The (001) face of Ba$_3$MgSn$_2$O$_8$ in C2/c was studied in ML-r2SCAN meta-GGA, where its ionization potential (IP) equals 5.23 eV.
The (001) surface of HfS2Br2 in C2/m was studied in ML-r²SCAN+rVV10, where its ionization potential (IP) equals 6.26 eV.
The (11$\bar{2}$) face of Ca$_5$Ge$_2$N$_6$ in C2/c was studied in ML-r2SCAN meta-GGA, where its ionization potential (IP) equals 3.36 eV.
The (010) face of Te$_5$O$_{14}$F$_2$ in Cm was studied in ML-r²SCAN+rVV10, where its ionization potential (IP) equals 8.53 eV.
The (0001) face of FeTcCl$_6$ in P$\bar{3}$1c was studied in ML-r²SCAN+rVV10, where its ionization potential (IP) equals 6.60 eV.
The (11$\bar{2}$0) face of RbNiAsO$_4$ in R$\bar{3}$ was studied in ML-r²SCAN+U+rVV10, where its ionization potential (IP) equals 6.25 eV.
Within ML-r²SCAN+rVV10, the (100) surface of ZnN2H4Te in P1 is found to have an ionization potential (IP) of 4.55 eV.
Within ML-r2SCAN meta-GGA, the (101) face of ZnGaAl$_2$SnN$_5$ in P2$_1$ is found to have an ionization potential (IP) of 5.54 eV.
Within ML-r2SCAN meta-GGA, the (10$\bar{1}$3) face of Rb$_3$TaO$_4$ in P$\bar{3}$ is found to have an ionization potential (IP) of 4.23 eV.
The (100) face of palladium(IV) oxide (PdO$_2$) in P2$_1$/c was studied in ML-r²SCAN+rVV10, where its ionization potential (IP) equals 7.23 eV.
Within ML-r2SCAN meta-GGA, the (001) face of Zr$_2$N$_2$S in P$\bar{4}$2$_1$m is found to have an ionization potential (IP) of 6.51 eV.
Within ML-r2SCAN meta-GGA, the (11$\bar{1}$) face of InY$_3$N$_4$ in Cm is found to have an ionization potential (IP) of 3.72 eV.
The (100) face of BaLuHO$_2$ in P1 was studied in ML-r²SCAN+rVV10, where its ionization potential (IP) equals 4.63 eV.
Within ML-r2SCAN meta-GGA, the (010) face of CuMgBTe$_3$ in Cc is found to have an ionization potential (IP) of 5.02 eV.
The (310) face of CdZn$_2$S$_3$ in Cmc2$_1$ was studied in ML-r²SCAN+rVV10, where its ionization potential (IP) equals 6.36 eV.
The (111) face of HfSn$_3$O$_8$ in Cmmm was studied in ML-r2SCAN meta-GGA, where its ionization potential (IP) equals 7.35 eV.
The (10$\bar{1}$2) face of NiTiMoO$_6$ in P$\bar{3}$1c was studied in ML-r2SCAN meta-GGA, where its ionization potential (IP) equals 7.16 eV.
The (11-1) surface of Ni15RhHf8O32 in P-1 was studied in ML-r²SCAN+U, where its ionization potential (IP) equals 4.61 eV.
Within ML-r2SCAN meta-GGA, the (10$\bar{1}$1) face of Na$_2$SrS$_2$ in P$\bar{3}$m1 is found to have an ionization potential (IP) of 4.39 eV.
The (100) face of hafnium molybdate (HfMo$_2$O$_8$) in C2/c was studied in ML-r2SCAN meta-GGA, where its ionization potential (IP) equals 8.76 eV.
The (001) face of CuAl$_3$PN$_5$ in P2$_1$ was studied in ML-r2SCAN meta-GGA, where its ionization potential (IP) equals 4.67 eV.
The (130) surface of (SF3)(AgF4) in Fddd was studied in ML-r²SCAN+rVV10, where its ionization potential (IP) equals 8.15 eV.
The (51$\bar{1}$) face of SnSi$_2$As$_3$ in C2/m was studied in ML-r2SCAN meta-GGA, where its ionization potential (IP) equals 5.28 eV.
Within ML-r2SCAN meta-GGA, the (010) face of Cs$_2$LiTaO$_4$ in Cmc2$_1$ is found to have an ionization potential (IP) of 4.34 eV.